Properties predicted by machine learning for real and hypothetical materials (not calculations):

According to ML-r2SCAN+rVV10, a neutral Ta-site vacancy (V_Ta) in monoclinic FeSe3Ta in P21/m (Ta-rich) has a formation energy of 3.7 eV.
At the ML-r²SCAN level, a neutral Ca-site vacancy (V_Ca) in triclinic Ca9Co4Ga2Ge in P-1 (Ca-rich) shows a formation energy of 1.1 eV.
At the ML-r²SCAN level, a neutral O-site vacancy (V_O) in rhombohedral O2Zr3 in R-3c (O-rich) shows a formation energy of 5.7 eV.
At the ML-r²SCAN level, a neutral Rh-site vacancy (V_Rh) in monoclinic Rh2RuTe6 in P2/m (Rh-rich) shows a formation energy of 1.7 eV.